Rough figures, taken from calculations and perturbed at random.

At the approximate PBE0 level, the charge-state transition level (+1/-1) referenced to the VBM for the Si_Hf–H_i pair in zircon-type hafnium(IV) silicate is 3.96 eV.
Approximate r2SCAN meta-GGA strongest segregation energy for H in W at 700 K: -1.47 eV.
The short answer is that the approximate r2SCAN (VASP, relaxed) energy change on segregation from the bulk for carbon incorporated interstitially in an amorphous Ti0.50Si0.50 film contacting Si (site 3 of sample 2, with 1 titanium and 4 silicon neighbors) is about -0.30 eV.
With approximate r2SCAN+rVV10 with HSE06 band edges, the conduction band discontinuity ΔE_c (positive if higher in GeS) for the germanium monosulfide/WSi2N4 vdW heterojunction is 0.0 eV.
Question: For a RbLuSe2(0001)/chromium germanium telluride (0001) heterostructure, what is the valence band discontinuity ΔE_v (positive if higher in RbLuSe2) in approximate r2SCAN+rVV10 with HSE06 band edges? Answer: -0.07 eV.
Next is C migration by the vacancy mechanism in LiTaO3 (R3c, rhombohedral, on O's site, paired with a vacancy of O, charge 0) (remark: The lowest form's or the saddle's largest moves, in the smaller cell and then in HSE06, add up to over 0.8 Å, so HSE06's value is less sure), where approximate HSE06 hybrid DFT puts the E_m in the (0 0 1) plane at 2.31 eV.
Note on F_O in polar orthorhombic hafnium(IV) oxide (Pca21, No. 29): metastable charge-state transition level (+1/0) referenced to the VBM with approximate r2SCAN meta-GGA is about 4.98 eV.
The ΔE relative to the closest pair (lowest found, q = 0, d = 4.55 Å) that approximate r2SCAN meta-GGA assigns to the F_O–N_O pair in zirconium(IV) silicate (I41/amd, No. 141) is about 0.28 eV.
Result for I4/m Nb5Se4(110) on P4/mbm Nb3Si2(100), approximate r2SCAN+rVV10 level, work of separation (WoS): 2.70 J m-2.
Within the approximate r2SCAN meta-GGA approximation, the strongest segregation energy for a solid solution of beryllium in tantalum at a temperature of 650 K takes the value about -2.6 eV.
The work of separation (WoS) that approximate r2SCAN+rVV10 assigns to platinum tetrafluoride (100) on an aluminum phosphide (110) substrate is 3.7 J m-2.
